Surrogate-model predictions

- monoclinic HfO2, vacant Hf site next to an extra, interstitial O atom: surrogate HSE06 energy released by the reaction v_Hf(-4) + O_i(0) → v_Hf–O_i(-4) 1.27 eV
- monoclinic ZrO2 in P21/c, 1NN complex of the Cl_i defect with one Se atom in place of a host O atom: estimated HSE06 (remark: shallow levels aren't counted) transition level below conduction band (+3/+1) 3.6 eV
- hexagonal BN, complex of I on the N site and a vacant B site: estimated HSE06 binding energy (positive if they attract) (between neutral defects) 9.29 eV
- Al2O3 in C2/m, Nb on the Al site paired with a Al vacancy with charge -1, θ-phase: ML-estimated HSE06 migration energy 2.8 eV
- α-quartz SiO2, Sn_Si-K_i pair: ML-estimated HSE06 binding energy (positive if they attract) (Fermi level at the conduction band's bottom) 1.86 eV
- 2H-MoS2, vacancy of Mo next to interstitial Co: ML-estimated HSE06 binding energy (positive if they attract) (v_Mo(-1) + Co_i(+1) → v_Mo–Co_i(0)) 1.2 eV
- SiGe, ordered as zinc blende (the real alloy is random), complex of the Mg_Si substitutional defect and the O_Si substitutional defect at nearest-neighbour separation: ML-estimated HSE06 (remark: shallow levels aren't counted) -1/-2 thermodynamic level (from VBM) 0.9 eV
- bulk 2H-WSe2, lithium atom at an interstitial site beside a Nb_W substitution: ML-HSE06 binding energy (positive if they attract) (Fermi level at the valence band's top) 0.4 eV
- zinc-blende InP in F-43m, first-neighbour pair formed by Hf at a site normally held by In and substitutional As on the In site: ML-predicted HSE06 binding energy associated with As_In(+2) + Hf_In(+1) → As_In–Hf_In(+3) -0.52 eV
- zinc-blende BAs, empty As lattice site next to a single S atom replacing As: estimated HSE06 binding energy (Fermi level at the valence band's top) -0.27 eV
- 4H-SiC in P63mc, Mn atom occupying a Si site paired with Ti at a Si site: ML-predicted HSE06 binding energy for Mn_Si(-1) + Ti_Si(0) → Mn_Si–Ti_Si(-1) 0.22 eV
- monoclinic Ga2O3, nearest-neighbour configuration of the Ga interstitial and an extra Li atom between lattice sites: surrogate HSE06 reaction energy gain for Ga_i(+3) + Li_i(+1) → Ga_i–Li_i(+4) -0.84 eV
- ZrSiO4 in I41/amd, Sn on Si's site next to interstitial C: ML-estimated HSE06 binding energy associated with Sn_Si(0) + C_i(-2) → Sn_Si–C_i(-2) 0.77 eV
- wurtzite ZnO, 1NN complex of an interstitial F atom with Li at an interstitial site: ML-HSE06 binding energy (positive if they attract) (Fermi level at mid-gap) 0.84 eV
- HfZrO4 in Pc, La on Zr's site next to Mg on Zr's site, an ordered alloy: surrogate HSE06 (remark: shallow levels aren't counted) E(-1/-3) − E_VBM 1.67 eV
- bixbyite In2O3, 1NN complex of one Li atom in place of a host In atom with an interstitial F atom: ML-predicted HSE06 binding energy for Li_In(-1) + F_i(-1) → Li_In–F_i(-2) 0.4 eV
- hexagonal La2O3, first-neighbour pair formed by the Zr_La substitutional defect and substitutional Se on the O site: ML-HSE06 binding energy associated with Se_O(+2) + Zr_La(+1) → Se_O–Zr_La(+3) 0.55 eV
- hexagonal GaN, Ca on Ga's site next to Ge on Ga's site: ML-estimated HSE06 binding energy for all-neutral constituents 3.27 eV
- silicon, extra C atom between lattice sites as a nearest neighbour of one Si atom in an interstitial position: estimated HSE06 binding energy (positive if they attract) (Fermi level at the valence band's top) 2.2 eV
- GaInO<sub>4</sub>Zn in No. 10, complex of a Sn dopant on a Ga site and vanadium in an interstitial position, ordered alloy phase: surrogate HSE06 binding energy (Sn<sub>Ga</sub><sup>•</sup> + vanadium<sub>i</sub><sup>•</sup> ⇌ (Sn<sub>Ga</sub>-vanadium<sub>i</sub>)<sup>••</sup>, positive means attraction) -0.33 eV
- rock-salt MgO, nearest-neighbour pair of one Na atom in place of a host Mg atom and substitutional K on the Mg site: ML-predicted HSE06 (remark: shallow levels aren't counted) (+1/0) level measured from the valence band maximum 0.29 eV
- w-AlN, nearest-neighbor pair of interstitial nitrogen and beryllium at an aluminum site: ML-estimated HSE06 (remark: shallow levels aren't counted) charge transition level (-1/-2) below the conduction band minimum 1.99 eV
- zinc-blende ZnS in F-43m, Zn vacancy beside an O_S substitution: ML-predicted HSE06 pair binding energy for a Fermi level at the conduction band's bottom 0.45 eV
- tetragonal SrTiO3 in I4/mcm, single Ti vacancy directly beside Ag substituting for Ti: ML-estimated HSE06 pair binding energy (Ag_Ti(-1) + v_Ti(0) → Ag_Ti–v_Ti(-1)) 0.7 eV
- cubic Y2O3, Ge_Y-N_i complex: surrogate HSE06 (remark: shallow levels aren't counted) ε(+4/+3) referenced to the valence band edge 0.64 eV
- rutile SnO2 in P42/mnm, N interstitial paired with one Ge atom in place of a host Sn atom at nearest-neighbour distance: estimated HSE06 fixed-charge binding energy for Ge_Sn(0) + N_i(+1) → Ge_Sn–N_i(+1) 0.45 eV
- cuprite Cu2O, interstitially diffusing Zr carrying total charge +4: ML-predicted r2SCAN migration barrier 1.05 eV
- C-type Sc2O3, substitutional In on the Sc sublattice next to a Cr atom at an interstitial site: ML-HSE06 (remark: shallow levels aren't counted) 0/-1 level relative to the VBM 5.05 eV
- GeO2 in P3121, Fe_int, q = 0, α-quartz: ML-estimated r2SCAN long-range migration barrier 0.42 eV